Calculated results with some random noise added

β-trisilicon tetranitride, Au hopping between interstitial positions, charge state +1 by approximate r2SCAN meta-GGA → migration energy along [0 0 1] 0.46 eV
gallium monoarsenide, La hopping between interstitial positions, charge state +3 by approximate r2SCAN meta-GGA → E_mig for 3D diffusion 1.35 eV
monoclinic zirconium(IV) oxide, Ta hopping between interstitial positions, charge state +2, unpaired electrons: 1 by approximate r2SCAN meta-GGA → migration energy along [1 0 1] 2.97 eV
gallium monophosphide, Ti hopping between interstitial positions, charge state +1, unpaired electrons: 3 by approximate r2SCAN meta-GGA → E_mig for 3D diffusion 1.71 eV